Estimates, from a fitted model

Columns: ML-estimated work function Φ [eV]; ML-estimated highest optical mode frequency [cm⁻¹]; ML-estimated total thermal conductivity [W/(m K)]; ML-estimated linear thermal expansion coefficient [×10⁻⁶ K⁻¹]; ML-estimated formation enthalpy [eV/atom]
SrNa2 = 2.5, 150, 35.9, 45.3, 0.00
RuB6 = 5.3, 1000, 41.2, 6.3, -0.19
CuPdO2 = 5.7, 650, 11.6, 6.3, -0.74
K3SiGe3 = 2.5, 420, 0.98, 27.7, -0.24
Fe6HoBa3CsS14 = 4.4, 420, 1.30, 14.6, -1.3
PbNiO2 = 4.6, 590, 3.97, 12.9, -1.1
Ga2MgCa3 = 3.1, 250, 18.8, 20.5, -0.40
CrSbS4 = 4.8, 420, 2.43, 11.2, -0.51
FeTa2Si5 = 4.8, 450, 11.0, 9.5, -0.43
La0.15Sr0.85B6 (Pm-3m) = 2.8, 1200, 16.8, 5.4, -0.46
Y0.85Gd0.15MgPt = 3.3, 260, 14.5, 13.4, -0.9
OLi6NSnI3 = 4.3, 770, 0.91, 26.8, -1.2
AlV = 4.4, 330, 43.7, 10.7, -0.26
Cu0.94Ni0.06Ga = 4.5, 260, 53, 17.6, -0.16
CdDy2Si2 = 3.8, 330, 15.8, 11.5, -0.71
EuSi3 = 4.0, 400, 9.6, 13.8, -0.44
V7Ga = 4.4, 300, 11.4, 9.0, -0.15
Rb3Hf2AsPt11 = 3.5, 240, 11.0, 12.6, -0.64
HoB6 = 4.6, 1300, 42.6, 6.1, -0.44
AuAlSeF = 5.2, 500, 2.22, 15.8, -1.5
Fe6Ba = 3.0, 310, 11.1, 13.6, 0.08
Ge2SI2 = 4.8, 310, 0.73, 23.4, -0.27
PbBaTe2 = 4.2, 110, 0.76, 16.9, -1.1
Ho2Os12P7 = 4.6, 470, 11.3, 8.0, -0.46